Approximate values from a learned model for known or invented materials (not calculations)

ML-DFT-r2SCAN run on Ba2ZnTcO6 in P21/c finished: shear modulus = 52 GPa
ML-DFT-r2SCAN run on BaCu2Si3 in Cmcm finished: shear modulus = 50 GPa
ML-DFT-r2SCAN run on CaSc4TaIr13 in Ama2 finished: shear modulus = 104 GPa
ML-DFT-r2SCAN run on LaNi2SnP in P4/nmm finished: shear modulus = 56 GPa